Estimates from a network trained on simulations (not calculations)

Q: What does ML-r2SCAN with HSE06 band edges give for an ErPt3 contact to ZnO(000-1) (remark: this method failed a lab check; 4f levels left out)?
A: The n-SBH is 0.07 eV.

Q: What does ML-r2SCAN with HSE06 band edges give for YS on ZnO(000-1) (remark: this method failed a lab check)?
A: The n-SBH is 0.14 eV.

Q: What does ML-r2SCAN with HSE06 band edges give for an AuGa contact to BP(001) (remark: this method failed a lab check)?
A: The n-SBH is 1.15 eV.

Task: estimate the ML-r2SCAN with HSE06 band edges result for a TiH2 contact to SiGe(001) (remark: this method failed a lab check).
Answer: n-SBH 0.55 eV